Estimates for ideal, clean interfaces

## P63/m Ti3Se4(11-20) on I41md NbAs(001)
ML-estimated r2SCAN+rVV10 results
work of separation: 2.26 J m-2

## ScNi2(110)/Li3NbO4(110) junction
ML-estimated r2SCAN+rVV10 results
remark: this method failed a lab check: work of separation
work of separation: 1.7 J m-2

## Fm-3m Co2MnSi(110) on P4/nmm AgLaOS(001)
ML-estimated r2SCAN+rVV10 results
remark: this method failed a lab check: work of separation
work of separation: 1.72 J m-2

## TiAl(001)/Ta2AlC(0001) junction
ML-estimated r2SCAN+rVV10 results
work of separation: 5.17 J m-2

## Gd3BiO3(100)/Ag2SO4(011) junction
ML-estimated r2SCAN+rVV10 results
work of separation: 1.73 J m-2

## CuPd(110)/Zr-terminated ZrB2(0001) interface
ML-estimated r2SCAN+rVV10 results
remark: this method has passed no lab check, and failed one on pairs that react
work of separation: 4.63 J m-2

## PdCu3(110)/NiSi(111) junction
ML-estimated r2SCAN+rVV10 results
work of separation: 3.81 J m-2

## RuO2(100)/RbTmS2(10-14) junction
ML-estimated r2SCAN+rVV10 results
remark: this method failed a lab check: work of separation
work of separation: 1.02 J m-2

## P6/mmm YCu5(0001) on R-3m Ba3V2O8(0001)
ML-estimated r2SCAN+rVV10 results
remark: this method failed a lab check: work of separation
work of separation: 0.8 J m-2

## cubic CuI(110)/Ba4Ta2O9(10-10) junction
ML-estimated r2SCAN+rVV10 results
work of separation: 0.28 J m-2

## Ni3S2(21-31)/HfMo2(111) junction
ML-estimated r2SCAN+rVV10 results
work of separation: 3.54 J m-2

## ZrPtGe(100)/Ti8C5(01-12) junction
ML-estimated r2SCAN+rVV10 results
work of separation: 2.97 J m-2

## ZrGe(010)/Pd7Se2(10-1) junction
ML-estimated r2SCAN+rVV10 results
work of separation: 3.46 J m-2

## CoAl(110)/MgBr2(0001) junction
ML-estimated r2SCAN+rVV10 results
remark: this method failed a lab check: work of separation
work of separation: 0.16 J m-2

## CuAl(001)/ZnGa2O4(111) junction
ML-estimated r2SCAN+rVV10 results
remark: this method failed a lab check: work of separation
work of separation: 2.65 J m-2

## MnIr(110)/SnS2(0001) junction
ML-estimated r2SCAN+rVV10 results
remark: this method failed a lab check: work of separation
work of separation: 2.47 J m-2

## PtSe2(0001)/LiO(10-10) junction
ML-estimated r2SCAN+rVV10 results
remark: this method failed a lab check: work of separation
work of separation: 0.29 J m-2

## C2/m Nb2Se(001) on Fm-3m Ni(111)
ML-estimated r2SCAN+rVV10 results
work of separation: 2.48 J m-2

## TiAl3(101)/CuSbS2(100) junction
ML-estimated r2SCAN+rVV10 results
remark: this method failed a lab check: work of separation
work of separation: 2 J m-2

## cubic CdS(100)/FeAs2(101) junction
ML-estimated r2SCAN+rVV10 results
work of separation: 1.24 J m-2

## Nb5Te4(100)/Cu2SiS3(010) junction
ML-estimated r2SCAN+rVV10 results
remark: this method failed a lab check: work of separation
work of separation: 0.59 J m-2

## P42/nmc ZrO2(100) on Fm-3m MgS(100)
ML-estimated r2SCAN+rVV10 results
work of separation: 0.67 J m-2

## I4/mmm Sr3Ti2O7(001) on I4/mmm XeF2(101)
ML-estimated r2SCAN+rVV10 results
work of separation: 0.41 J m-2

## V3B2(100)/ThSe(100) junction
ML-estimated r2SCAN+rVV10 results
work of separation: 2.98 J m-2

## Pa-3 ZnSe2(110) on I4/mmm Bi2O2Te(103)
ML-estimated r2SCAN+rVV10 results
work of separation: 0.53 J m-2

## P63/mmc Na3P(0001) on P-3m1 SrMg2As2(0001)
ML-estimated r2SCAN+rVV10 results
work of separation: 0.75 J m-2

## Ba2Nb5O9(001)/bcc W(110) junction
ML-estimated r2SCAN+rVV10 results
work of separation: 2 J m-2

## CaZn2P2(0001)/Ba2NF(01-12) junction
ML-estimated r2SCAN+rVV10 results
work of separation: 0.57 J m-2

## LaZn(110)/ZrRu(100) junction
ML-estimated r2SCAN+rVV10 results
work of separation: 4.04 J m-2

## triclinic HfZrO4(001) [baddeleyite (001)]/ScN(100) junction
ML-estimated r2SCAN+rVV10 results
work of separation: 1.7 J m-2

## NbPd3(112)/La2O2Se(0001) junction
ML-estimated r2SCAN+rVV10 results
remark: this method failed a lab check: work of separation
work of separation: 1.71 J m-2

## Fm-3m Cs2PtCl6(100) on Cmc21 K2S3(010)
ML-estimated r2SCAN+rVV10 results
work of separation: 0.42 J m-2